Surrogate-model predictions

According to ML-r2SCAN+rVV10, Al(001) on a tungsten carbide-structured MoC(10$\bar{1}$1) substrate (remark: this method has passed no lab check, and failed one on pairs that react) has an interface separation energy of 3.4 J m⁻². At the ML-r2SCAN+rVV10 level, a Bi(01$\bar{1}$2) (R$\bar{3}$m)/LuPO$_{4}$(110) (I4$_{1}$/amd) junction (remark: this method failed a lab check: work of separation) shows a work of separation per unit area of 0.3 J m⁻². According to ML-r2SCAN+rVV10, a ScPd$_{3}$(110) (Pm$\bar{3}$m)/SmSI(0001) (R$\bar{3}$m) junction (remark: this method failed a lab check: work of separation) has a work of separation per unit area of 0.8 J m⁻². According to ML-r2SCAN+rVV10, Pnma ScAlO3(001) on Pnma GdAlO3(001) has a work of separation per unit area of 3.9 J m⁻². At the ML-r2SCAN+rVV10 level, a LaCuO$_{2}$(01$\bar{1}$2) (R$\bar{3}$m)/Cu$_{3}$AsS$_{4}$(110) (Pmn2$_{1}$) junction shows a work of separation per unit area of 0.6 J m⁻². At the ML-r2SCAN+rVV10 level, an AlP(110) (F$\bar{4}$3m)/BiO$_{2}$(100) (C2/c) junction shows a work of separation per unit area of 1.8 J m⁻². At the ML-r2SCAN+rVV10 level, Fm-3m TaN(100) on Pm-3m YAg(111) shows a work of separation per unit area of 1.9 J m⁻². According to ML-r2SCAN+rVV10, a Ti$_{5}$Al$_{2}$C$_{3}$(0001) (R$\bar{3}$m)/LaPb$_{3}$(111) (Pm$\bar{3}$m) junction has a work of separation per unit area of 2.7 J m⁻². At the ML-r2SCAN+rVV10 level, a Sb$_{2}$S$_{3}$(101) (Pnma)/FeS$_{2}$(100) (Pa$\bar{3}$) junction shows a work of separation per unit area of 0.5 J m⁻². At the ML-r2SCAN+rVV10 level, P-62m TaN(10-11) on I-42m Ag2ZnSnS4(001) (remark: this method failed a lab check: work of separation) shows a work of separation per unit area of 1.2 J m⁻². At the ML-r2SCAN+rVV10 level, R-3c TeO3(01-12) on Fd-3m Y2Ti2O7(100) shows a work of separation per unit area of 2.3 J m⁻². At the ML-r2SCAN+rVV10 level, a PdTe(10$\bar{1}$0) (P6$_{3}$/mmc)/NbAu$_{2}$(11$\bar{2}$0) (P6/mmm) junction shows a work of separation per unit area of 2 J m⁻². At the ML-r2SCAN+rVV10 level, a Ti(0001) (P6$_{3}$/mmc)/TaGe$_{2}$(10$\bar{1}$1) (P6$_{2}$22) junction shows a work of separation per unit area of 4 J m⁻². At the ML-r2SCAN+rVV10 level, a Nb$_{5}$Si$_{3}$(100) (I4/mcm)/Ta$_{2}$O$_{5}$(111) (C2/c) junction (remark: this method failed a lab check: work of separation) shows a work of separation per unit area of 2.2 J m⁻². According to ML-r2SCAN+rVV10, Ag(111) on a Mg-terminated aluminium diboride-structured MgB$_{2}$(0001) substrate (remark: this method has passed no lab check, and failed one on pairs that react) has an interface separation energy of 2.3 J m⁻². At the ML-r2SCAN+rVV10 level, Sr(001) on a molybdenum disilicide-structured MoSi$_{2}$(001) substrate (remark: this method has passed no lab check, and failed one on pairs that react) shows an interface separation energy of 2.1 J m⁻².